Sb4SeS3 (space group Cmmm) was studied in ML-LDA, where its ΔEf equals -0.2 eV atom⁻¹.
Within ML-HSE06, orthorhombic NbTiTbO₆ (space group Pna2₁, No. 33) is found to have a ΔEf of -3.3 eV atom⁻¹.
Within ML-r2SCAN+rVV10 with HSE06 band edges, P42/mnm CoGa3(001) on I4/mmm Sr3Ti2O7(001) (remark: this method failed a lab check) is found to have a φBn of 0.3 eV.
Within ML-r²SCAN, the (100) cubic Tl₂Sc₆O surface (space group Fm3̄m, No. 225) is found to have a work function φ of 3.3 eV.
Within ML-r2SCAN with HSE06's shift, melt-quenched amorphous La₀.₇₆Ti₀.₁₇Al₀.₀₇O₁.₅₉ (remark: a learned potential made the glass; this method failed a lab check) is found to have an estimated Eg (Tauc) of 4.7 eV.
Within ML-PBEsol, the (100) monoclinic RuZrP₂ surface (space group C2/m, No. 12) is found to have a work function φ of 4.6 eV.
amorphous La48Ta31Hf21 oxide was studied in ML-r2SCAN with HSE06's shift (remark: a learned potential made the glass; this method failed a lab check), where its estimated Eg (Tauc) equals 5.1 eV.
melt-quenched amorphous Sb-S-Te (40 at.% S and 20 at.% Te, balance Sb) was studied in ML-HSE06 (remark: a learned potential made the glass), where its estimated band gap Eg excluding band-tail states equals 1.7 eV.
Within ML-r2SCAN+U, monoclinic Zn₇MgTe₈O₃₂ (space group C2, No. 5) is found to have a me* of 0.3 m_0.
Within ML-r²SCAN, the (101) surface of TiMoC2 (space group C2/m) is found to have a surface energy σ of 1.5 J/m².
Within an ML model of a learned potential, amorphous Si72Sr23Ti5 oxynitride with 30% N is found to have a mass per unit volume of 3.1 g/cm^3.
Within ML-r²SCAN, AgBiSeTe (space group Pm) (remark: without LO-TO splitting) is found to have a top zone-centre optical mode of 154 cm⁻¹.
Within ML-r2SCAN+rVV10, a titanium(0001) contact to bismuth oxyiodide monolayer is found to have an unrelaxed work of separation W_sep of 1.2 J/m².
Within ML-r²SCAN, Hf4AlN2 (space group Cmcm) is found to have an intraband plasma frequency of 3.4 eV.
hexagonal Nb₆SrBaS₆Br₆ (space group P6₃/mcm, No. 193) was studied in ML-HSE06, where its estimated E_gap equals 1.0 eV.
hexagonal TiAlY₃S₇ (space group P6₃, No. 173) (temperature: 300) was studied in ML-r²SCAN, where its isotopically pure average lattice thermal conductivity at room temperature (r2SCAN, BTE) equals 1.9 W/(m·K).